Learned estimates of DFT results (not calculations):

Calculations on the (001) face of monoclinic InCdGeAs$_{3}$ (Cm, #8) with ML-r2SCAN+rVV10 yield a surface energy of 0.73 J/m2.
With ML-r2SCAN meta-GGA, we obtain for melt-quenched amorphous GaTeS (atomic ratio Ga:Te:S = 58:28:14) (remark: a learned potential made the glass) a static dielectric constant of 17.6.
Calculations on melt-quenched amorphous GeSiS (atomic ratio Ge:Si:S = 61:18:21) with an ML model of a learned potential yield a density of 4.00 g/cm³.
Calculations on amorphous Si60P32Al8 oxide with ML-r2SCAN+rVV10 (remark: a learned potential made the glass) yield a formation energy of -2.75 eV/atom.